Crystal & Functional & Remark & Result \\
\hline
In$_{0.0625}$Al$_{0.9375}$Sb/InAs, (110) orientation, at the in-plane lattice constant of InP & ML-HSE06 with spin–orbit coupling & this method failed a lab check & electron barrier from the first layer into the second -0.8 eV \\
orthorhombic CuSbS$_{2}$(001) covered by trigonal ZrSe$_{2}$(0001) & ML-r2SCAN+rVV10 & this method failed a lab check & work of separation 0.3 J/m² \\